Neither calculated nor measured, every value below is a machine-learned model's estimate of what the named method would find. Some random noise has been added.

Here the binding energy of the added interstitial for interstitial Co trapped by the Se2V cluster in Si (remark: all defects neutral) is given by ML-predicted HSE06 as 2.5 eV.
[ML-predicted r2SCAN] The segregation energy (final minus initial energy as the dopant leaves the semiconductor interior for the best interface site) for an interstitial Cr atom at the amorphous Ti0.6Zn0.4O1.6/SiGe(001) interface (remark: an idealized interface; a learned potential made the glass) is about -1.14 eV.
The ML-predicted r2SCAN number for the separation energy per unit area (after relaxation, impurity kept on the side that minimizes the energy) of the Sb(0001)-on-C54-type TiSi2(111) interface carrying S at 9.8 atoms per nm² (remark: not checked against measurements) is about 0.1 J/m2.
The ML-predicted r2SCAN segregation energy per atom (most stable interface position minus a position inside the semiconductor) for the TaC/SiGe(110) interface with Sn on a host lattice site (remark: an idealized interface) is 0.2 eV.
With exchange and correlation described by ML-predicted HSE06, the pairing energy (isolated neutral defects minus neutral pair, positive if bound) for the 1NN complex of the Fe interstitial with an extra W atom between lattice sites in C is 4.5 eV.
Using ML-predicted r2SCAN, we find that the energy of segregation (dopant at the optimal interface site minus dopant in the semiconductor) for one As atom in place of a host Ge atom at the boundary between Ge(110) and a film of W2B (remark: an idealized interface) is -1.47 eV.
